These calculated values have been blurred a little, so none is exact.

Approximate HSE06 predicts the binding energy E<sub>b</sub> for neutral pair from neutral constituents (positive if bound) for the Al–H complex (Al<sub>Hf</sub>–H<sub>i</sub>) in polar orthorhombic HfO<sub>2</sub> (Pca2<sub>1</sub>, No. 29) to be about 5.5 eV.
For reference, the approximate HSE06 binding energy E<sub>b</sub> for neutral pair from neutral constituents (positive if bound) for the Al–vacancy complex (Al<sub>Ti</sub>–v<sub>O</sub>) in rutile TiO<sub>2</sub> (P4<sub>2</sub>/mnm, No. 136) (remark: sensitive to the host's soft mode) is 2.81 eV.
For reference, the approximate HSE06 transfer energy from bulk Si to bulk Si<sub>0.75</sub>Ge<sub>0.25</sub> for the Si<sub>0.75</sub>Ge<sub>0.25</sub>/Si(001) heterostructure with an interfacial Ge or Si atom replaced by N (sheet concentration of 1.69×10¹⁴ atoms/cm²) (remark: another sort of site lies lower; the alloy is an ordered stand-in; a nearly equal site gives another shift) is about 0.1 eV.
Here the energy at the Ge site in bulk Si<sub>0.25</sub>Ge<sub>0.75</sub> relative to the main interface site for B in place of Ge or Si at the interface of Ge on Si0.25Ge0.75(001) (1.59×10¹⁴ per cm²) (remark: the alloy is an ordered stand-in) is given by approximate r2SCAN as 0.10 eV.
According to approximate r2SCAN, the minimum segregation energy for Cu solute in Ru at 700 K equals -0.7 eV.
Q: What is the approximate r2SCAN+rVV10 with HSE06 band edges E<sub>v</sub>(film) - E<sub>v</sub>(substrate) for a silica(101) (P4<sub>1</sub>2<sub>1</sub>2)/rhombohedral ZnPtF<sub>6</sub>(01-12) stack? A: 0.16 eV.
The approximate r2SCAN prediction for the E<sub>rel</sub> (Ge site, Si<sub>0.5</sub>Ge<sub>0.5</sub> atomic layer 2, main interface site = 0) of the Si<sub>0.5</sub>Ge<sub>0.5</sub>/Si(001) heterostructure with an interfacial Ge or Si atom replaced by Sb (sheet concentration of 1.69×10¹⁴ atoms/cm²) (remark: the alloy is an ordered stand-in) is -0.02 eV.
With approximate r2SCAN+rVV10, the unrelaxed work of adhesion for monolayer molybdenum disulfide/lead(100) is about 0.26 J/m².
This section concerns Ni in Mo at 550 K, whose ΔG<sub>seg</sub> (bulk → GB) in approximate r2SCAN is about -1.34 eV.
Approximate r2SCAN+rVV10 with HSE06 band edges puts the E<sub>v</sub>(film) - E<sub>v</sub>(substrate) for an orthorhombic germanium monosulfide (100)/rhombohedral molybdenum disulfide (0001) stack at about 0.39 eV.
